Learned estimates of DFT results for real and hypothetical materials (not calculations):

With ML-r2SCAN and HSE06, we obtain for hexagonal Nb3YSe6 (space group P63/mcm, No. 193) a static k value of 15.
Calculations on tetragonal BiNaB4S8 (space group P4mm, No. 99) with ML-r²SCAN yield a static k value of 16.
With ML-HSEsol, we obtain for tetragonal HgTl2O2 (space group P43212, No. 96) a static k value of 16.
Calculations on triclinic PuCeNa2Se2S2 (space group P-1, No. 2) with ML-r2SCAN and HSE06 yield a static k value of 14.
With ML-r²SCAN, we obtain for Nb4Bi2MoBr2O15 (space group Cmc21) a static k value of 46.
With ML-PBEsol+U, we obtain for rhombohedral Ir2ZnSr7O12 (space group R32, No. 155) a static k value of 18.
With ML-r2SCAN+U and HSE06, we obtain for monoclinic VYO3 (space group C2/c, No. 15) a static k value of 18.
Calculations on tetragonal SnBeK2S4 (space group I-4, No. 82) with ML-r2SCAN and r2SCAN+rVV10 yield a static k value of 8.
Calculations on orthorhombic SnAl2BeN4 (space group Pmn21, No. 31) with ML-r²SCAN yield a static k value of 10.
Calculations on rhombohedral Sc8SiSn3C4N8O16 (space group R3, No. 146) with ML-r²SCAN yield a static k value of 12.
Calculations on rhombohedral CrLiSe2 (space group R3m, No. 160) with ML-r2SCAN and HSE06 yield a static k value of 15.
Calculations on orthorhombic NiNaB3O7 (space group Cmme, No. 67) with ML-r2SCAN+U and HSE06 yield a static k value of 9.